Values estimated by a neural network for known or invented materials

ML-r²SCAN run on Ru3Ti gate electrode on a-SiO2 (remark: a learned potential made the glass) finished: ideal work of separation with unrelaxed surfaces = 1.49 J/m²
ML-r²SCAN run on largely disordered Be3Ni gate electrode on a-ZrO2 (remark: a learned potential made the glass) finished: ideal work of separation with unrelaxed surfaces = 3.46 J/m²
ML-r²SCAN run on crystalline PbNbN2 gate electrode on a-HfSiO4 (remark: a learned potential made the glass) finished: ideal work of separation with unrelaxed surfaces = 0.71 J/m²
ML-r²SCAN run on crystalline Hf3PdC4 gate electrode on a-ZrO2 (remark: a learned potential made the glass) finished: ideal work of separation with unrelaxed surfaces = 2.17 J/m²
ML-r²SCAN run on crystalline Nb3Ru on amorphous ZrO2 with 4.5 O/nm² between them (remark: a learned potential made the glass) finished: ideal work of separation with unrelaxed surfaces = 3.41 J/m²
ML-r²SCAN run on Bi3Mn gate electrode on a-ZrO2 (remark: a learned potential made the glass) finished: ideal work of separation with unrelaxed surfaces = 0.20 J/m²
ML-r²SCAN run on crystalline W3TiN4 gate electrode on a-ZrO2, with 7 O/nm² at the interface (remark: a learned potential made the glass) finished: ideal work of separation with unrelaxed surfaces = 4.36 J/m²
ML-r²SCAN run on crystalline TcW gate electrode on a-HfO2, with 7 O/nm² at the interface (remark: a learned potential made the glass) finished: ideal work of separation with unrelaxed surfaces = 2.65 J/m²
ML-r²SCAN run on Tc3Al gate electrode on a-ZrO2, with 4.5 O/nm² at the interface (remark: a learned potential made the glass) finished: ideal work of separation with unrelaxed surfaces = 3.10 J/m²
ML-r²SCAN run on largely disordered ScV on amorphous Al2O3 (remark: a learned potential made the glass) finished: ideal work of separation with unrelaxed surfaces = 4.48 J/m²
ML-r²SCAN run on Ni3Zr gate electrode on a-HfO2, with 4.5 O/nm² at the interface (remark: a learned potential made the glass) finished: ideal work of separation with unrelaxed surfaces = 3.65 J/m²
ML-r²SCAN run on ScV on amorphous SiO2 (remark: a learned potential made the glass) finished: ideal work of separation with unrelaxed surfaces = 3.29 J/m²
ML-r²SCAN run on largely disordered Ni3Ti on amorphous HfSiO4 (remark: a learned potential made the glass) finished: ideal work of separation with unrelaxed surfaces = 2.48 J/m²
ML-r²SCAN run on Ti3Cu on amorphous HfO2 with 4.5 O/nm² between them (remark: a learned potential made the glass) finished: ideal work of separation with unrelaxed surfaces = 3.81 J/m²
ML-r²SCAN run on largely disordered Pd on amorphous Al2O3 (remark: a learned potential made the glass) finished: ideal work of separation with unrelaxed surfaces = 1.07 J/m²
ML-r²SCAN run on crystalline Zr3MoC4 gate electrode on a-HfSiO4, with 4.5 O/nm² at the interface (remark: a learned potential made the glass) finished: ideal work of separation with unrelaxed surfaces = 2.06 J/m²
ML-r²SCAN run on crystalline HfC gate electrode on a-SiO2 (remark: a learned potential made the glass) finished: ideal work of separation with unrelaxed surfaces = 1.02 J/m²
ML-r²SCAN run on crystalline Ti3HfN4 gate electrode on a-HfO2 (remark: a learned potential made the glass) finished: ideal work of separation with unrelaxed surfaces = 2.01 J/m²
ML-r²SCAN run on AlSr gate electrode on a-SiO2 (remark: a learned potential made the glass) finished: ideal work of separation with unrelaxed surfaces = 2.20 J/m²
ML-r²SCAN run on BiTi gate electrode on a-Al2O3 (remark: a learned potential made the glass) finished: ideal work of separation with unrelaxed surfaces = 0.50 J/m²
ML-r²SCAN run on crystalline Ti3ScC4 gate electrode on a-Al2O3, with 2 O/nm² at the interface (remark: a learned potential made the glass) finished: ideal work of separation with unrelaxed surfaces = 3.45 J/m²
ML-r²SCAN run on Sr3Si gate electrode on a-Al2O3 (remark: a learned potential made the glass) finished: ideal work of separation with unrelaxed surfaces = 2.48 J/m²
ML-r²SCAN run on AlTc on amorphous HfO2 (remark: a learned potential made the glass) finished: ideal work of separation with unrelaxed surfaces = 2.31 J/m²
ML-r²SCAN run on BaCr gate electrode on a-ZrO2, with 4.5 O/nm² at the interface (remark: a learned potential made the glass) finished: ideal work of separation with unrelaxed surfaces = 2.93 J/m²